Estimates for ideal, clean interfaces

Within surrogate r²SCAN+rVV10, NiSi(011) (Pnma) deposited on CaO(100) (Fm-3m) (remark: this method failed a lab check: work of separation) is found to have a work of separation of 1.51 J/m².
Ti2O3(0001) (R-3c) deposited on MgMoN2(0001) (P6_3/mmc) was studied in surrogate r²SCAN+rVV10 (remark: this method failed a lab check: work of separation), where its work of separation equals 1.41 J/m².
Within surrogate r²SCAN+rVV10, Hf3Te2(001) (I4/mmm) deposited on Al(110) (Fm-3m) is found to have a work of separation of 0.45 J/m².
NiSi(111) (Pnma) deposited on Ag(100) (Fm-3m) was studied in surrogate r²SCAN+rVV10, where its work of separation equals 2.41 J/m².
I4/mmm In(101) on Cmcm Pd3Te2(010) was studied in surrogate r²SCAN+rVV10, where its work of separation equals 1.75 J/m².
AlInN2(010) (Pmc2_1) [wurtzite (10-10)] deposited on AlN(11-20) (P6_3mc) was studied in surrogate r²SCAN+rVV10, where its work of separation equals 1.76 J/m².
Within surrogate r²SCAN+rVV10, ThS2(001) (Pnma) deposited on K2Se3(110) (Cmc2_1) is found to have a work of separation of 0.83 J/m².
Within surrogate r²SCAN+rVV10, NdTe(100) (Fm-3m) deposited on Mg(0001) (P6_3/mmc) is found to have a work of separation of 0.83 J/m².